Calculated results with some random noise added

With approximate HSE06, we obtain for interstitial hafnium diffusion in Sc2O3 [Ia-3] (bixbyite, charge +2, unpaired electrons: 2) a migration barrier (in all three dimensions) of 2.72 eV.
Calculations on Nb on the Hf sublattice paired with the Sr_Hf substitutional defect at nearest-neighbour distance in monoclinic HfO2 with approximate HSE06 (remark: the host may rearrange around Nb_Hf–Sr_Hf(+2); a lower state of Nb_Hf–Sr_Hf(+2) may be missing; the host may rearrange around Nb_Hf–Sr_Hf(+1)) yield a transition level above valence band (+2/+1) of 0.48 eV.
With approximate r2SCAN, we obtain for interstitial Co diffusion in Y3Al5O12 [Ia-3d] (garnet, charge +3, unpaired electrons: 4) a long-range migration barrier (in all three dimensions) of 1 eV.
With approximate HSE06, we obtain for a single O vacancy and an empty O lattice site side by side in Hf0.5Zr0.5O2 in hafnia's polar orthorhombic form, with Hf and Zr in alternate (001) planes a binding energy of the +2 complex of -0.57 eV.
Calculations on Ca occupying one Y site and a vacancy left by a missing Y atom side by side in cubic Y2O3 with approximate HSE06 (remark: Ca_Y–v_Y(+2) can rearrange into a lower defect; the host may rearrange around Ca_Y–v_Y(+2); the host may rearrange around v_Y(+2); a lower state of v_Y(+2) may be missing) yield an energy gain upon Ca_Y(0) + v_Y(+2) → Ca_Y–v_Y(+2) of 0.5 eV.
With approximate HSE06, we obtain for an interstitial N atom with As substituting for N as its nearest neighbour in wurtzite GaN (remark: As_N–N_i(-1) is lower with its parts further apart) a transition level below conduction band (0/-1) of 0.38 eV.
Calculations on Ge on Zr's site next to interstitial O in monoclinic ZrO2 with approximate HSE06 yield a charge-conserving binding energy for Ge_Zr(0) + O_i(-2) → Ge_Zr–O_i(-2) of 0.66 eV.
With approximate DFT-HSE06, we obtain for F on C's site next to vanadium (V, which isn't a vacancy) on Si's site in 4H-SiC [P63mc] (remark: at or just beyond a band edge in HSE06) a (−/2−) level relative to the valence band maximum of 3.32 eV.
Calculations on a complex of F on the O sublattice and the O vacancy at nearest-neighbour separation in α-Al2O3 with approximate HSE06 yield a E(+3/+2) − E_VBM of 3.61 eV.
With approximate HSE06, we obtain for P on the Ge sublattice immediately neighbouring P occupying one Ge site in zinc-blende SiGe (an ordered alloy) (remark: P_Ge–P_Ge can rearrange into a lower defect) a binding energy of the pair in charge state +1 of 0.29 eV.
With approximate HSE06, we obtain for a nearest-neighbor pair of N at an O site and substitutional Mg on the Cu sublattice in Cu2O [Pn-3m] (remark: Mg_Cu–N_O(+1) has rearranged away from the named sites; Mg_Cu–N_O(0) has rearranged away from the named sites) an energy of the +1/0 transition above the valence band top of 0.08 eV.
With approximate HSE06, we obtain for the 1NN complex of the P monovacancy with substitutional O on the P site in zinc-blende GaP (remark: O_P–v_P(-1) can rearrange into a lower defect; the host may rearrange around O_P–v_P(-1); O_P–v_P(-2) can rearrange into a lower defect; O_P–v_P can rearrange into a lower defect) a position of the -1/-2 level above the VBM of 1.73 eV.
With approximate HSE06, we obtain for one Mg atom in place of a host B atom and a vacancy on the N sublattice side by side in h-BN [P63/mmc] (remark: at or just beyond a band edge in HSE06) a ε(+2/+1) − E_V of 0.04 eV.
Calculations on substitutional Zr on the La sublattice beside F substituting for O in hexagonal La2O3 [P-3m1] with approximate HSE06 (remark: a level of F_O(0) may be missing) yield a stabilization energy of the pair in F_O(0) + Zr_La(-1) → F_O–Zr_La(-1) of 0.32 eV.
With approximate HSE06, we obtain for Se at a site normally held by As in the first coordination shell of one Sn atom in place of a host Ga atom in zinc-blende GaAs [F-43m] a +2/0 level, VBM-referenced of 1.13 eV.
Calculations on Ag on Cd's site next to P on Te's site in zinc-blende CdTe with approximate HSE06 (remark: the host may rearrange around Ag_Cd–P_Te(0); the host may rearrange around P_Te(+1)) yield a reaction energy gain for Ag_Cd(-1) + P_Te(+1) → Ag_Cd–P_Te(0) of 0.67 eV.
With approximate r2SCAN, we obtain for Zn_Ga bound to a nearest-neighbour Ga vacancy carrying total charge -4 in Ga2O3 (β-phase) (remark: The guest and the vacancy have formal charges of one sign, so they may repel, and be kept together only by the definition) a migration enthalpy (along [0 0 1]) of 2.47 eV.
With approximate HSE06, we obtain for substitutional As on the Ge site next to Si occupying one Ge site in tetragonal GeO2 a binding energy at E_F = the valence band's top of 0.41 eV.
Calculations on F hopping via vacancies in SiO2 [P3221] (α-quartz, on O's site, paired with a vacancy of O, charge +1) with approximate r2SCAN (remark: r2SCAN's barrier changed by +0.31 eV from the smaller supercell to the larger, so it may not be converged in the cell's size; The r2SCAN search in 72 sites also met a path whose top is at only about 4.1 eV; At the highest saddle the closed shell isn't the lowest electronic state) yield a migration barrier (in all three dimensions) of 4.35 eV.
With approximate HSE06, we obtain for a nearest-neighbor pair of Si replacing an Al atom and Ge substituting for Al in wurtzite AlN a location of ε(0/-2) above the valence band edge of 5.1 eV.
Calculations on a nearest-neighbor pair of interstitial H and a Sc_Mg substitution in rock-salt MgO with approximate HSE06 (remark: at or just beyond a band edge in HSE06) yield a depth of the 0/-1 level below the CBM of 0.08 eV.
Calculations on a nearest-neighbor pair of As substituting for Si and As substituting for Si in silicon with approximate HSE06 yield a fixed-charge binding energy (q = +2) of -0.64 eV.
Calculations on Y on Hf's site next to Y on Hf's site in HfSiO4 [I41/amd] with approximate HSE06 yield a neutral binding energy of 0.25 eV.
With approximate r2SCAN, we obtain for Ru_int^0 in C [Fd-3m] (diamond-cubic, unpaired electrons: 2) (remark: If the spin changes on the way, to 0 unpaired electrons, the barrier in r2SCAN could be as low as 4.01 eV; If the spin changes on the way, to 0 unpaired electrons, the barrier in HSE06 could be as low as 3.85 eV) a diffusion barrier (in all three dimensions) of 4.54 eV.